Properties predicted by machine learning for possibly hypothetical materials (not simulated directly).

Ba$_{2}$YInS$_{5}$ (barium yttrium indium sulfide) in #36
functional: ML-r2SCAN+rVV10
estimated E$_{gap}$: 2.21 eV

GaBiSe (gallium bismuth selenide) in #55, (100) surface plane
functional: ML-r²SCAN
valence band maximum below the vacuum level: 5.25 eV